GaSb/In0.5Ga0.5As0.75Sb0.25 heterojunction, coherently strained to (110)-oriented GaAs by ML-HSE06 with spin–orbit coupling => estimated band gap Eg of In0.5Ga0.5As0.75Sb0.25 0.420 eV
In0.6875Al0.3125As0.6875Sb0.3125/In0.125Al0.625Ga0.25As0.375Sb0.625 heterojunction, coherently strained to (001)-oriented InP by ML-HSE06 with spin–orbit coupling => estimated band gap Eg of In0.125Al0.625Ga0.25As0.375Sb0.625 1.34 eV
GaN/Mg0.25Cd0.125Zn0.625O heterojunction, coherently strained to (10−10)-oriented ZnO by ML-HSE06 with spin–orbit coupling => estimated band gap Eg of Mg0.25Cd0.125Zn0.625O 2.83 eV
InxGa1−xAs (x = 0.3125)/AlxGa1−xSb (x = 0.375) heterojunction, coherently strained to (001)-oriented GaAs by ML-HSE06 with spin–orbit coupling => estimated band gap Eg of Al0.375Ga0.625Sb 0.632 eV
GaSb/InP1−xSbx (x = 0.25) heterojunction, coherently strained to (001)-oriented ZnTe by ML-HSE06 with spin–orbit coupling => estimated band gap Eg of InP0.75Sb0.25 0.589 eV
Si1−xGex (x = 0.21875)/Si0.875Ge0.0625Sn0.0625 heterojunction, coherently strained to (110)-oriented ZnSe0.75Te0.25 by ML-HSE06 with spin–orbit coupling => estimated band gap Eg of Si0.875Ge0.0625Sn0.0625 0.617 eV
In0.3125Al0.6875P/In0.0625Ga0.9375As0.0625P0.9375 on In0.75Al0.25As(001) by ML-HSE06 with spin–orbit coupling => estimated band gap Eg of In0.0625Ga0.9375As0.0625P0.9375 0.589 eV
In0.125Al0.4375Ga0.4375As/ZnxMg1−xS (x = 0.375) heterojunction, coherently strained to (001)-oriented Sn by ML-HSE06 with spin–orbit coupling => estimated band gap Eg of Zn0.375Mg0.625S 1.99 eV
GaAs1−xSbx (x = 0.5625)/Al0.6875Ga0.3125As0.5Sb0.5 heterojunction, coherently strained to (110)-oriented Al0.375Ga0.625As0.75P0.25 by ML-HSE06 with spin–orbit coupling => estimated band gap Eg of Al0.6875Ga0.3125As0.5Sb0.5 0.90 eV
GaAs/Al0.4375Ga0.5625As0.4375P0.5Sb0.0625 on In0.5Al0.25Ga0.25As0.3125P0.6875(001) by ML-HSE06 with spin–orbit coupling => estimated band gap Eg of Al0.4375Ga0.5625As0.4375P0.5Sb0.0625 1.59 eV
In0.375Al0.625As0.375Sb0.625/AlxGa1−xSb (x = 0.1875) heterojunction, coherently strained to (001)-oriented GaSb by ML-HSE06 with spin–orbit coupling => estimated band gap Eg of Al0.1875Ga0.8125Sb 0.80 eV
AlP/Zn0.5625Cd0.3125Mg0.125S0.3125Se0.4375Te0.25 heterojunction, coherently strained to (001)-oriented Zn0.5Cd0.5Se by ML-HSE06 with spin–orbit coupling => estimated band gap Eg of Zn0.5625Cd0.3125Mg0.125S0.3125Se0.4375Te0.25 1.81 eV
In0.125Al0.125Ga0.75As0.375Sb0.625/In0.3125Al0.0625Ga0.625As heterojunction, coherently strained to (001)-oriented GaAs by ML-HSE06 with spin–orbit coupling => estimated band gap Eg of In0.3125Al0.0625Ga0.625As 0.97 eV
In0.75Ga0.25As0.8125Sb0.1875/GaAs heterojunction, coherently strained to (001)-oriented GaSb by ML-HSE06 with spin–orbit coupling => estimated band gap Eg of GaAs 0.265 eV
GaAs1−xSbx (x = 0.4375)/GaP heterojunction, coherently strained to (001)-oriented GaAs by ML-HSE06 with spin–orbit coupling => estimated band gap Eg of GaP 1.59 eV
InxGa1−xAs (x = 0.6875)/In0.875Ga0.125As0.3125P0.6875 heterojunction, coherently strained to (001)-oriented InAs by ML-HSE06 with spin–orbit coupling => estimated band gap Eg of In0.875Ga0.125As0.3125P0.6875 0.68 eV